{"formula": "Cs3Na3La3Sn6AuS14", "sg": "P-1", "xc": "ML-r2SCAN+rVV10", "effective mass of a hole (m*_h) [m_e]": 1.75}
{"formula": "Y2Mo4O15(100) slab", "sg": "P2_1/c", "xc": "ML-r2SCAN meta-GGA", "surface energy [J/m²]": 0.42}
{"formula": "KGaSnF6", "sg": "P3", "xc": "ML-r2SCAN meta-GGA", "effective mass of a hole (m*_h) [m_e]": 3.3}
{"formula": "BPO4", "sg": "I-4", "case": "substitutional N on the O site", "xc": "ML-HSE06 hybrid DFT", "remark": "further charges may be stable", "(0/+1) donor level above the valence band [eV]": 1.63}
{"formula": "TaAs(103) deposited on tetragonal BaTiO3(210)", "xc": "ML-r2SCAN+rVV10", "remark": "this method failed a lab check", "work of separation per unit area [J/m²]": 1.14}
{"formula": "Ni4ZnC", "sg": "Cmmm", "xc": "ML-DFT-LDA", "B_0 [GPa]": 233}
{"formula": "(In2O3)0.667(SnO2)0.133(ZnO)0.117(WO3)0.083 glass", "xc": "ML-r2SCAN+rVV10", "remark": "a learned potential made the glass", "Young's modulus E [GPa]": 106}
{"formula": "Ca2BiHfO6", "sg": "R3", "case": "at 300 K", "xc": "ML-r2SCAN meta-GGA", "isotope-pure lattice thermal conductivity (LTC) [W/m·K]": 3.7}
{"formula": "Ca2C", "sg": "R-3m", "xc": "ML-r2SCAN meta-GGA", "predicted energy gap [eV]": 0.00}
{"formula": "Si0.63Y0.37O0.761N0.703 glass", "xc": "ML-r2SCAN+rVV10", "remark": "a learned potential made the glass", "Young's modulus E [GPa]": 133}
{"formula": "TcP2O7", "sg": "P21", "xc": "ML-HSE06 hybrid DFT", "predicted energy gap [eV]": 3.57}
{"formula": "BeAlSiO3N", "sg": "Pca2_1", "case": "native O interstitial", "xc": "ML-HSE06 hybrid DFT", "remark": "further charges may be stable", "(0/+1) donor level above the valence band [eV]": 0.98}